{"formula": "Cs2BaPbSb2", "sg": "Pmc2_1, orthorhombic", "xc": "ML-r2SCAN+rVV10", "shear modulus [GPa]": 10}
{"formula": "YAl2Fe3Mo9", "sg": "C2/m", "case": "(131) surface", "xc": "ML-RPBE", "adsorption energy of H by RPBE [eV]": -0.8}